crystal; space group; case; theory; remark; result
Al₄AgO₆F; C2, monoclinic; Ag vacancy migration, ion charge: 1, path: the easiest; ML-HSE06 on a learned potential's paths; -; Em 0.6 eV
Ta with Hg in solid solution (750 K); -; -; ML-r²SCAN; -; GB segregation free energy -0.5 eV
single-layer WSi₂N₄ contacted by TaC(100); -; -; ML-r²SCAN+rVV10; -; unrelaxed separation energy per unit area 0.4 J/m²
amorphous HfTiO4 on Ge7Sn; -; -; ML-r²SCAN with hybrid band edges; "a learned potential made the glass; this method failed a lab check"; conduction band offset (HfTiO₄ minus Ge₇Sn) 2.0 eV